# Values estimated by a neural network for possibly hypothetical materials

ML-r²SCAN with HSE06's shift predicts that amorphous Ge60Zr27Ti13 oxide (remark: a learned potential made the glass; this method failed a lab check) has a predicted Tauc optical gap of 4.76 eV.
ML-r²SCAN+rVV10 with HSE06 band edges predicts that the Al(001)/TeO₂(100) interface has an n-type barrier height of 1.66 eV.
ML-r²SCAN+rVV10 gives amorphous Si-S-Sb (31 at.% S and 13 at.% Sb, balance Si) (remark: a learned potential made the glass) a formation energy E_f of -0.14 eV/atom.
ML-r2SCAN meta-GGA gives hexagonal VReAs₂ (vanadium rhenium arsenide) (space group P6₃/mmc) a Drude plasma frequency of 2.26 eV.
ML-r2SCAN meta-GGA predicts that tetragonal Ca₁₅Pd(Ni₂)₁₆ intermetallic (space group I4/mmm) has a predicted VBM–CBM gap of 0.00 eV.
ML-r2SCAN meta-GGA predicts that a (0001) slab of rhombohedral AgHf₂P₃O₁₂ (space group R-3c) has a surface energy σ of 0.94 J m⁻².
ML-r²SCAN+rVV10 with HSE06 band edges predicts that the Ta(110)/β-silicon nitride-structured Si₃N₄(10−10) interface has an n-type barrier height of 3.05 eV.
an ML model of a learned potential predicts that amorphous magnesium aluminum scandium oxide (Al/(Mg+Al+Sc) = 0.26, Sc/(Mg+Al+Sc) = 0.08) has a specific mass of 3.02 g/cm3.
ML-r2SCAN meta-GGA predicts that monoclinic Y₃Mg₇Bi₂Ir₂ intermetallic (space group Pc) has a G-modulus of 28.2 GPa.
ML-r2SCAN meta-GGA gives ZnIr2Al3 (space group P4/mmm) an electrical resistivity at 300 K of 11.4 uOhm cm.
ML-DFT (PBEsol) gives a (110) slab of tetragonal BaAlN (barium aluminum nitride) (space group P4/nmm) a workfunction of 2.26 eV.
ML-r²SCAN+U predicts that orthorhombic Ba₆ScGaB₆O₁₈ (space group Pccm) (at 300 K) has a lattice thermal conductivity without isotope scattering of 2.11 W m⁻¹ K⁻¹.
ML-r²SCAN+U predicts that FeAl2F9 (space group P-3m1) has a predicted VBM–CBM gap of 3.97 eV.
ML-r²SCAN+rVV10 gives rhombohedral MnAu₆S₈ (manganese gold sulfide) (space group R-3) a G-modulus of 15.0 GPa.
ML-r²SCAN and HSE06 gives CuSiO3 (space group R-3) a static dielectric constant of 4.57.
ML-r²SCAN+rVV10 gives amorphous InSrON (40.9 at.% In, 2.6 at.% Sr, 41.8 at.% O and 14.7 at.% N) (remark: a learned potential made the glass) a formation energy E_f of -1.39 eV/atom.